Surrogate-model predictions for possibly hypothetical materials (not calculations).

- In0.375Ga0.625As0.3125Sb0.6875/Mg0.1875Cd0.8125S heterojunction, pseudomorphic on Hg0.25Mg0.75Se(001): ML-HSE06 + spin-orbit coupling (remark: this method failed a lab check) CBO (second layer − the first layer) -0.12 eV
- In0.875Ga0.125As0.8125P0.1875/In0.5Al0.5As on InP(001): ML-HSE06 + spin-orbit coupling (remark: this method failed a lab check) CBO (second layer − the first layer) 0.59 eV
- InP/In0.9375Ga0.0625As0.1875P0.8125 heterojunction, pseudomorphic on InP(001): ML-HSE06 + spin-orbit coupling (remark: this method failed a lab check) CBO (second layer − the first layer) -0.09 eV
- In0.1875Al0.6875Ga0.125P/Mg0.75Hg0.25S heterojunction, pseudomorphic on GaP0.9375Sb0.0625(001): ML-HSE06 + spin-orbit coupling (remark: this method failed a lab check) CBO (second layer − the first layer) -0.27 eV
- In0.25Al0.375Ga0.375As/In0.4375Al0.375Ga0.1875P heterojunction, pseudomorphic on GaAs(110): ML-HSE06 + spin-orbit coupling (remark: this method failed a lab check) CBO (second layer − the first layer) 0.06 eV
- In0.1875Al0.8125As0.75P0.25/Ga0.875Al0.125As heterojunction, pseudomorphic on GaAs(001): ML-HSE06 + spin-orbit coupling (remark: this method failed a lab check) CBO (second layer − the first layer) -0.03 eV
- HgTe/Al0.3125In0.6875As heterojunction, pseudomorphic on InP(001): ML-HSE06 + spin-orbit coupling (remark: this method failed a lab check) CBO (second layer − the first layer) 0.28 eV
- Ga0.3125In0.6875As/AlAs heterojunction, pseudomorphic on In0.625Al0.375As(001): ML-HSE06 + spin-orbit coupling (remark: this method failed a lab check) CBO (second layer − the first layer) 0.74 eV